Estimates for ideal, clean interfaces

* I4/mmm In(110) on Pm-3m FeNi3(100): ML-estimated r2SCAN+rVV10 work per unit area to separate the interface into two free surfaces 2.58 J/m^2
* rhombohedral Ga₂O₃(01-12) on top of tetragonal BaO₂(001): ML-estimated r2SCAN+rVV10 work per unit area to separate the interface into two free surfaces 0.71 J/m^2
* cubic Ni(111) on top of cubic CdSe(111)A: ML-estimated r2SCAN+rVV10 (remark: this method failed a lab check: work of separation) work per unit area to separate the interface into two free surfaces 1.71 J/m^2
* I4/mmm La2BiO2(103) on Im-3m Nb(100): ML-estimated r2SCAN+rVV10 work per unit area to separate the interface into two free surfaces 2.24 J/m^2
* Pa-3 ZnSe2(110) on P21/m HfS3(001): ML-estimated r2SCAN+rVV10 work per unit area to separate the interface into two free surfaces 0.27 J/m^2
* cubic Ti₂C(111) on top of cubic CuI(110): ML-estimated r2SCAN+rVV10 (remark: this method failed a lab check: work of separation) work per unit area to separate the interface into two free surfaces 2.25 J/m^2
* cubic ZrIr₃(110) on top of cubic AlP(100): ML-estimated r2SCAN+rVV10 (remark: this method failed a lab check: work of separation) work per unit area to separate the interface into two free surfaces 4.02 J/m^2
* P4/mmm TaRu(101) on Fm-3m VN(100): ML-estimated r2SCAN+rVV10 work per unit area to separate the interface into two free surfaces 3.2 J/m^2
* cubic Ti₃AlN(110) on top of cubic LiTl(110): ML-estimated r2SCAN+rVV10 work per unit area to separate the interface into two free surfaces 2.23 J/m^2
* hexagonal Mg(0001) on top of trigonal MgO₂H₂(0001): ML-estimated r2SCAN+rVV10 (remark: this method failed a lab check: work of separation) work per unit area to separate the interface into two free surfaces 0.28 J/m^2
* tetragonal MgH₂(110) on top of tetragonal Cs₂HgO₂(001): ML-estimated r2SCAN+rVV10 work per unit area to separate the interface into two free surfaces 0.29 J/m^2
* NiAl(110) deposited on tugarinovite-type WO₂(100): ML-estimated r2SCAN+rVV10 (remark: this method has passed no lab check, and failed one on pairs that react) reversible work per unit area to separate the interface into two free surfaces 1.68 J/m^2
* Re(0001) deposited on TiSi-terminated Mn5Si3-type Ti₅Si₃(10−11): ML-estimated r2SCAN+rVV10 (remark: this method has passed no lab check, and failed one on pairs that react) reversible work per unit area to separate the interface into two free surfaces 3.97 J/m^2
* cubic Bi₂Ru₂O₇(100) on top of cubic YB₁₂(100): ML-estimated r2SCAN+rVV10 work per unit area to separate the interface into two free surfaces 2.94 J/m^2
* Sn(100) deposited on antifluorite-type Na₂O(110): ML-estimated r2SCAN+rVV10 (remark: this method failed a lab check: a work of adhesion's change between two substrates) reversible work per unit area to separate the interface into two free surfaces 0.96 J/m^2
* CuZn(110) deposited on ZrO2-terminated cubic perovskite-type BaZrO₃(001): ML-estimated r2SCAN+rVV10 (remark: this method failed a lab check: a work of adhesion's change between two substrates) reversible work per unit area to separate the interface into two free surfaces 0.99 J/m^2
* orthorhombic Zr₂Se(110) on top of hexagonal Ti₃Se₄(10-10): ML-estimated r2SCAN+rVV10 work per unit area to separate the interface into two free surfaces 2.16 J/m^2
* Ti(0001) deposited on Si-terminated W5Si3-type Mo₅Si₃(110): ML-estimated r2SCAN+rVV10 (remark: this method has passed no lab check, and failed one on pairs that react) reversible work per unit area to separate the interface into two free surfaces 4.65 J/m^2
* Y(0001) deposited on spinel-type ZnGa₂O₄(001): ML-estimated r2SCAN+rVV10 (remark: this method failed a lab check: a work of adhesion's change between two substrates) reversible work per unit area to separate the interface into two free surfaces 2.48 J/m^2
* cubic RuAl(100) on top of tetragonal Ti₅Si₄(101): ML-estimated r2SCAN+rVV10 work per unit area to separate the interface into two free surfaces 6.08 J/m^2
* P4/mmm NbRu(101) on Pnnm FeAs2(101): ML-estimated r2SCAN+rVV10 (remark: this method failed a lab check: work of separation) work per unit area to separate the interface into two free surfaces 3.7 J/m^2
* orthorhombic PtGe(001) on top of orthorhombic BaSiN₂(010): ML-estimated r2SCAN+rVV10 (remark: this method failed a lab check: work of separation) work per unit area to separate the interface into two free surfaces 0.73 J/m^2
* monoclinic MoTe₂(001) on top of rhombohedral SrNiF₆(10-10): ML-estimated r2SCAN+rVV10 (remark: this method failed a lab check: work of separation) work per unit area to separate the interface into two free surfaces 0.5 J/m^2
* tetragonal Nb₃Si(100) on top of cubic HfC(100): ML-estimated r2SCAN+rVV10 work per unit area to separate the interface into two free surfaces 2.84 J/m^2
* cubic YPd₃(111) on top of cubic Nb₃Ge(110): ML-estimated r2SCAN+rVV10 work per unit area to separate the interface into two free surfaces 3.44 J/m^2
* cubic Ti₃InN(110) on top of cubic LuPd(100): ML-estimated r2SCAN+rVV10 work per unit area to separate the interface into two free surfaces 3.45 J/m^2
* P63/mmc Ti3Al(0001) on Fm-3m Au(100): ML-estimated r2SCAN+rVV10 work per unit area to separate the interface into two free surfaces 3.97 J/m^2
* cubic Rh₂P(100) on top of rhombohedral MoS₂(0001): ML-estimated r2SCAN+rVV10 (remark: this method failed a lab check: work of separation) work per unit area to separate the interface into two free surfaces 2.05 J/m^2
* I4/mmm MoSi2(001) on Pmn21 Te2SO7(010): ML-estimated r2SCAN+rVV10 (remark: this method failed a lab check: work of separation) work per unit area to separate the interface into two free surfaces 1.01 J/m^2
* Sc(0001) on TiSi2(010) (C49 structure): ML-estimated r2SCAN+rVV10 (remark: this method has passed no lab check, and failed one on pairs that react) reversible work per unit area to separate the interface into two free surfaces 3.29 J/m^2
* cubic RaF₂(111) on top of cubic ZnS(110): ML-estimated r2SCAN+rVV10 work per unit area to separate the interface into two free surfaces 0.8 J/m^2
* Fm-3m HfN(100) on Fm-3m GdSb(100): ML-estimated r2SCAN+rVV10 work per unit area to separate the interface into two free surfaces 1.8 J/m^2